Q: What does ML-r²SCAN give for tetragonal FePt$_2$Rh$_2$ [I4/mmm]?
A: The elastic tensor component C$_{11}$ is 403 GPa.